| compound | symmetry | case | theory | remark | result |
|---|---|---|---|---|---|
| CdO(100) surface | P42/mnm, tetragonal | - | ML-r2SCAN | - | work function 5.11 eV |
| TbPSe4 | I41/acd, tetragonal | - | ML-r2SCAN | 4f levels left out | estimated band gap 1.74 eV |
| TiSi2Se3O12 | P1 | - | ML-r2SCAN | - | mean lattice thermal conductivity with one isotope of each element at 300 K by the Boltzmann equation in r2SCAN 2.05 W/(m K) |
| Rb2SrZnGeTe6 | Fddd | (010) surface | ML-r²SCAN+rVV10 | - | surface energy 0.27 J/m² |
| SmTa2P6 | Immm | - | ML-r2SCAN | 4f levels left out | estimated band gap 0.00 eV |
| GeSiAsP | P3m1 | - | ML-r²SCAN+rVV10 | - | mean electron mass 0.35 electron masses |
| Rh(111)/ZrS2 monolayer junction | - | - | ML-r²SCAN+rVV10 with HSE06 band edges | this method failed a lab check | electron barrier 0.64 eV |
| ZrBi2O5 | Pnma, orthorhombic | - | ML-DD-r²SCANH with spin-orbit coupling | - | estimated band gap 2.60 eV |
| AlBeAgTe3 | P21, monoclinic | - | ML-r²SCAN+rVV10, without spin-orbit coupling, averaged at 300 K, over all directions | - | mean hole mass 0.58 mₑ |
| Mg2CaTe3 | Imm2, orthorhombic | - | ML-r²SCAN+rVV10 | - | energy of formation -1.21 eV per atom |
| VRhO4 | C2221, orthorhombic | - | ML-HSE06 | - | estimated band gap 2.01 eV |
| Ce4AsTe3 | I4/mmm, tetragonal | - | ML-r²SCAN+rVV10 | - | estimated band gap 0.00 eV |